Compound	Space group	Method	Hole density of states mass [m_e]
LiCuF6	P-1	ML-r2SCAN+rVV10	7.4
V7Mn5S3O28	R3c, rhombohedral	ML-r2SCAN+U	9.0
FrTmO2	P63/mmc	ML-r²SCAN	7.2
C22H15Cl2O6V	P1	ML-r2SCAN+rVV10	11.2
SnAg2HgTe3S	P1, triclinic	ML-r2SCAN+rVV10	0.92
FrK2Ga9	I-4m2	ML-r²SCAN	1.22
PuRhAgO6	C2/c, monoclinic	ML-r²SCAN	4.9
Bi2CaSe4	P2/m, monoclinic	ML-r2SCAN+rVV10	0.74
Os2Cs4OF10	Pbca, orthorhombic	ML-r2SCAN+rVV10	19.0
RbTcBr5	C2/c	ML-r2SCAN+rVV10	4.8
SnNiLa2O6	C2/m, monoclinic	ML-r2SCAN+U	1.99
RhRb2NaF6	R-3, rhombohedral	ML-r²SCAN	32.7